Estimates, from a fitted model

Table. ML-estimated electron effective mass [m_e].
InGa0.8Al0.2Zn2O5: 0.25
As2CdTi: 0.53
La0.89Ca2.11Te4: 0.58
O3SbTl3: 0.51
CdSb2Sn: 0.019
Cd0.35Mg0.8In1.7Sn0.15S4: 0.25
CI13La3Re2: 2.7
Eu0.04TePb0.96: 0.062
Ag2I3K: 0.30
CuGa5S8: 0.27
GaLaO4Zn: 0.39
K6Se2W4O21: 2.6
InGaZn0.6Mn1.4O5: 0.30
Sr0.027Cd1.45In1.1Sn0.423O4: 0.20
Zn1.15In1.7Sn0.135Ti0.015O4 [#227]: 0.24
Ba3Al(BO3)3: 0.71
Cl3Mn3P: 2.0
Ag6BaS4: 0.30
Cd1.15In1.7Sn0.138Pb0.012O4 [Fd-3m]: 0.22
AlGaO4Zn [#166]: 0.33
K3LuSe3S: 0.75
AlAs0.3Sb0.7: 0.31
ClZn: 0.52
Cu0.0575Cd1.0925In1.7Sn0.15O4: 0.22